ML-r2SCAN+rVV10 gives ordered In₀.₇₅Al₀.₂₅P (P-43m) an isotropic average of the lattice thermal conductivity tensor at 300 K without isotopic disorder (phonon Boltzmann equation, r2SCAN meta-GGA) of 37 W m-1 K-1. ML-r2SCAN gives Sc3AlN4 (P-43m) (temperature: 300) an isotropic average of the lattice thermal conductivity tensor at 300 K without isotopic disorder (phonon Boltzmann equation, r2SCAN meta-GGA) of 51 W m-1 K-1. ML-r2SCAN predicts that NiO₃Sn (P2₁/c) (at 300 K) has an isotopically pure lattice thermal conductivity of 10.0 W m-1 K-1. ML-r2SCAN gives BrNaO₃ (P2₁3) (at 300 K) an isotopically pure lattice thermal conductivity of 1.24 W m-1 K-1.